ML estimates for possibly hypothetical materials:

When IrCo5Te12 (C2/m, #12) is calculated with ML-r2SCAN+rVV10, the daylight through a 10 nm film is 26 %.
We ran ML-r2SCAN+U+rVV10 on Mo2Co2Se2O13 (P1, #1) and found that its lead of parallel spins over the best other order is -4 meV per magnetic atom.
When gadolinium niobate (GdNbO4) (C2/c, #15) (T = 300 K) is calculated with ML-DFT (r2SCAN), the four phonon percent of heat carrying phonons scattering is 7.
When Ga4SiO8 (C2/m, #12) is calculated with ML-DFT (r2SCAN), the strongest infrared line is 520 cm-1.